Throughout this document, values are a machine-learned model's estimates of what the named functional would produce, not calculations or measurements. Some random noise has been added.

Density functional theory with estimated HSE06 puts the binding energy (positive if they attract) (between neutral defects) for the (Ba_La + Fe_i) complex in hexagonal La2O3 (P-3m1) at 4.6 eV.
With estimated HSE06, the association energy for neutral pair from neutral constituents (positive means attraction) for a complex of the O self-interstitial and O-site F ($\mathrm{O_{i}}$–$\mathrm{F_{O}}$) in anatase TiO$_2$ (#141) is about 1.5 eV.
In this work, the binding energy of the complex (neutral pair from neutral constituents, positive if bound) for the (Al<sub>W</sub> + Cr<sub>i</sub>) complex in 2H-tungsten disulphide at the estimated HSE06 level is 1.6 eV.
If you need the E_bind for neutral pair from neutral constituents (isolated defects minus complex) for the v_O–Se_O center in alpha-quartz silica (P3_221, #154), estimated HSE06 gives 0.25 eV.
Checked the estimated HSE06 binding energy (positive if they attract) (between neutral defects) for a pair made of a substitutional Si impurity at the As site and the Ag interstitial in gallium arsenide (GaAs) and got 1.2 eV.
What does estimated HSE06 give for the binding energy (positive if they attract) (between neutral defects) of interstitial Cu next to interstitial Sc in anatase TiO2 (I41/amd)? -0.2 eV.
According to estimated HSE06, the binding energy of the complex for neutral defects (positive means attraction) for Br on O's site next to Pt on Hf's site in HfZrO4 (Pc, an ordered alloy) equals 5.4 eV.
For reference, the estimated HSE06 binding energy (positive if they attract) (between neutral defects) for the Mg_Sn–O_i center in rutile stannic oxide (P42/mnm, no. 136) is 0.9 eV.
System: the As-Br pair (AsGa–BrO) in beta-gallium sesquioxide; functional: estimated HSE06; binding energy (positive if they attract) (between neutral defects): -0.78 eV.
If you need the association energy for neutral pair from neutral constituents (> 0 is attractive) for the Zr(Ga)-Nb(Ga) associate in beta-gallia, estimated HSE06 gives about 0.17 eV.
For a system consisting of a complex of the Pd interstitial and substitutional Mn on the Si site in ZrSiO4 (I4_1/amd), the estimated HSE06 binding energy of the complex (isolated defects minus complex) for neutral pair from neutral constituents is 4.47 eV.
Estimated HSE06 puts the binding energy (positive if they attract) (between neutral defects) for a Cl–Cl defect pair (Cl(i)–Cl(i)) in wurtzite GaN at 0.42 eV.
For an interstitial vanadium atom paired with P on the Zn site in ZnTe, the E_bind (neutral defects, > 0 is attractive) at the estimated HSE06 level of theory is about 3.0 eV.
